ML estimates:

Task: estimate the ML-r2SCAN+rVV10 result for RbLiGa2Se4 (I-4).
Answer: hole eff. mass 0.89 mₑ